ML estimates for materials that may not exist (not simulated directly).

Compound  Theory  ΔE_v (ZnSb relative to Mg2Sn) [eV]
Pbca ZnSb(100) on Fm-3m Mg2Sn(110)  ML-r²SCAN+rVV10 with HSE06 band edges  -0.28